ML estimates for known or invented materials (not simulated directly).

With ML-r²SCAN+rVV10, we obtain for Fr7VSb7Mo2S18 in P21/c (remark: without LO-TO splitting) a top optical phonon of 398 cm⁻¹.
With ML-r²SCAN, we obtain for RuP3O9 in P2_1/c (remark: without LO-TO splitting) a top optical phonon of 1310 cm⁻¹.
With ML-r²SCAN+U+rVV10, we obtain for FeHf4O4·2H2O in R-3 (remark: without LO-TO splitting) a top optical phonon of 1893 cm⁻¹.
With ML-r²SCAN, we obtain for Ag6SbF12 in R-3 (remark: without LO-TO splitting) a top optical phonon of 605 cm⁻¹.
With ML-r²SCAN+U, we obtain for Mn3B7O13Br in R3c (remark: without LO-TO splitting) a top optical phonon of 1322 cm⁻¹.
With ML-r²SCAN, we obtain for Cu2VO3(AsO4) in Cm (remark: without LO-TO splitting) a top optical phonon of 963 cm⁻¹.
Calculations on Ho2Cu(SeO4)2(TeO3)2 in P-1 with ML-r²SCAN (remark: without LO-TO splitting) yield a top optical phonon of 955 cm⁻¹.
With ML-PBEsol+U, we obtain for LaTiO3 in Imm2 (remark: without LO-TO splitting) a top optical phonon of 644 cm⁻¹.
Calculations on YTa3O9 in Pnma with ML-r²SCAN (remark: without LO-TO splitting) yield a top optical phonon of 908 cm⁻¹.
With ML-r²SCANh, we obtain for YNb3O6 in P2_1 (remark: without LO-TO splitting) a top optical phonon of 717 cm⁻¹.
With ML-HSEsol, we obtain for SrAl4Se7 in Pc (remark: without LO-TO splitting) a top optical phonon of 447 cm⁻¹.
With ML-r²SCAN, we obtain for Ca10(PO4)6S in P-3 (remark: without LO-TO splitting) a top optical phonon of 1133 cm⁻¹.